Estimated by a model fitted to DFT

compound & case & functional & binding energy (positive if they attract) (B_Si(0) + F_i(+1) → B_Si–F_i(+1)) [eV] \\
\hline
hafnon, HfSiO4 & F at an interstitial site as a nearest neighbour of B at a site normally held by Si & estimated HSE06 & 1.6 \\